orthorhombic LuTiSbO<sub>6</sub> (Cmc2<sub>1</sub>) | ML-r2SCAN | effective hole mass: 3.2 m_e
monoclinic Ba<sub>2</sub>CaBi<sub>2</sub>CuF<sub>14</sub> (C2/c) | ML-r2SCAN | effective hole mass: 28 m_e